Neural-network predictions for possibly hypothetical materials

ML-r2SCAN+rVV10 with HSE06 band edges run on GeS2 in P2_1/c, substitutional chlorine on the sulfur site, under the most favorable growth conditions for the defect (remark: further charges may be stable) finished: formation energy with the Fermi level at midgap = 1.0 eV
an ML model of the study of a defect (r2SCAN, against HSE06's band edges) run on TiPb3O5 in P2_1, hydrogen interstitial defect (remark: further charges may be stable) finished: defect formation enthalpy at mid-gap EF under the growth conditions most favourable to the defect = 0.6 eV
an ML model of the study of a defect (r2SCAN+rVV10, against HSE06's band edges) run on SiSe2 in I-42d, substitutional fluorine on the selenium site (remark: further charges may be stable) finished: defect formation enthalpy at mid-gap EF under the growth conditions most favourable to the defect = 1.7 eV
ML-r2SCAN with HSE06 band edges run on ordered Zr0.5Ti0.5O2 in P2/c, titanium on the zirconium site, under the most favorable growth conditions for the defect (remark: further charges may be stable) finished: formation energy with the Fermi level at midgap = 1.0 eV